Lu (10-10) on an Au (111) substrate, coincidence cell 2 by ML-r²SCAN+rVV10 (remark: this method failed a lab check) → work of separation 3.95 J m⁻²
amorphous BYO3 on monolayer WSe2 by ML-r²SCAN with hybrid band edges (remark: a learned potential made the glass; this method failed a lab check) → electron injection barrier 2.47 eV
CdPdO2 (C2/m) by ML-r2SCAN meta-GGA → B0 131 GPa
TiSiAuAl (Pmmm) by ML-r2SCAN meta-GGA → plasma frequency 4.83 eV
VPt5 (Fm-3m) by ML-r2SCAN meta-GGA → estimated band gap 0.00 eV
manganese monogermanide (MnGe) (Cmmm) by ML-r2SCAN meta-GGA → shear modulus 57 GPa
4H-SiC covered by a-Zn0.6Sc0.4O1.2 by ML-r²SCAN with hybrid band edges (remark: a learned potential made the glass; this method failed a lab check) → electron injection barrier -0.79 eV
MnTiTaO6 (P42nm) by ML-r²SCAN+U → E_f -2.91 eV/atom
Ga0.75Al0.25As–Mg0.3125Zn0.6875Se heterointerface on GaAs(001) by ML-HSE06+SOC (remark: this method failed a lab check) → barrier height for holes going from Al0.25Ga0.75As to Zn0.6875Mg0.3125Se 1.05 eV
RaF2 (Pnma) by ML-r²SCAN+rVV10 → shear modulus 21.5 GPa
AgAlGeSe4 (I-4) by ML-r2SCAN meta-GGA → electronic contribution to the dielectric constant from r2SCAN 6.84
ScFe4Pt2 (P42/mnm), (111) slab by ML-r2SCAN meta-GGA → E_surf 1.91 J m⁻²